ML-r2SCAN+rVV10 gives ruthenium aluminide (110) on top of X2 oxyorthosilicate-type yttrium orthosilicate (001) (remark: this method failed a lab check) a reversible work per unit area to separate the interface into two free surfaces of 1.13 J m-2.